## Re(0001) deposited on rock salt-type SrO(001)
ML-r2SCAN+rVV10 with HSE06 band edges results
electron barrier: 2.03 eV

## Pt(001) deposited on olivine-type BeAl2O4(101)
ML-r2SCAN+rVV10 with HSE06 band edges results
electron barrier: 5.23 eV

## Ag(111) on Al-ended LiAlO2(101) (γ-LiAlO2 structure)
ML-r2SCAN+rVV10 with HSE06 band edges results
electron barrier: 3.32 eV

## Pd(111) deposited on berlinite-type AlPO4(10−12)
ML-r2SCAN+rVV10 with HSE06 band edges results
electron barrier: 3.44 eV

## Cr(110) deposited on K-ended cubic perovskite-type KMgF3(001)
ML-r2SCAN+rVV10 with HSE06 band edges results
electron barrier: 4.28 eV

## Cu(001) deposited on rock salt-type LiF(110)
ML-r2SCAN+rVV10 with HSE06 band edges results
electron barrier: 5.94 eV

## Rh(001) deposited on bixbyite-type Y2O3(110)
ML-r2SCAN+rVV10 with HSE06 band edges results
electron barrier: 2.64 eV

## Mo(110) deposited on calcite-type CaCO3(10−14)
ML-r2SCAN+rVV10 with HSE06 band edges results
electron barrier: 3.02 eV

## Ni(001) deposited on antifluorite-type Li2O(111)
ML-r2SCAN+rVV10 with HSE06 band edges results
electron barrier: 4.33 eV

## Sr(001) deposited on scheelite-type LiYF4(101)
ML-r2SCAN+rVV10 with HSE06 band edges results
electron barrier: 1.85 eV

## Ba(110) on PbWO4(101) (scheelite structure)
ML-r2SCAN+rVV10 with HSE06 band edges results
electron barrier: 0.65 eV

## Rh(001) deposited on ZrO2(001) (tetragonal zirconia type)
ML-r2SCAN+rVV10 with HSE06 band edges results
electron barrier: 1.82 eV

## Ga(010) deposited on In2O3(01−12) (corundum type)
ML-r2SCAN+rVV10 with HSE06 band edges results
electron barrier: -0.43 eV

## Na(110) deposited on zircon-type YPO4(100)
ML-r2SCAN+rVV10 with HSE06 band edges results
electron barrier: 2.17 eV

## AgMg(110) deposited on Hf-ended orthorhombic perovskite-type SrHfO3(010)
ML-r2SCAN+rVV10 with HSE06 band edges results
electron barrier: 1.77 eV

## Fe(110) deposited on ZrO2-ended cubic perovskite-type BaZrO3(001)
ML-r2SCAN+rVV10 with HSE06 band edges results
electron barrier: 1.34 eV

## CuPd(110) deposited on orthorhombic perovskite-type NaTaO3(010)
ML-r2SCAN+rVV10 with HSE06 band edges results
electron barrier: 0.79 eV

## CuAu(101) on SrO(001) (rock salt structure)
ML-r2SCAN+rVV10 with HSE06 band edges results
electron barrier: 2.77 eV

## Pd(111) deposited on calcite-type MgCO3(10−14)
ML-r2SCAN+rVV10 with HSE06 band edges results
electron barrier: 3.28 eV

## Cu(111) deposited on trigonal boria-type B2O3(01−11)
ML-r2SCAN+rVV10 with HSE06 band edges results
electron barrier: 3.23 eV

## Co(0001) deposited on berlinite-type GaPO4(01−12)
ML-r2SCAN+rVV10 with HSE06 band edges results
electron barrier: 2.60 eV

## Pd(111) deposited on scheelite-type CaWO4(001)
ML-r2SCAN+rVV10 with HSE06 band edges results
electron barrier: 1.77 eV

## Tl(0001) deposited on rutile-type ZnF2(110)
ML-r2SCAN+rVV10 with HSE06 band edges results
electron barrier: 0.62 eV

## Ir(111) deposited on rock salt-type CaO(001)
ML-r2SCAN+rVV10 with HSE06 band edges results
electron barrier: 3.26 eV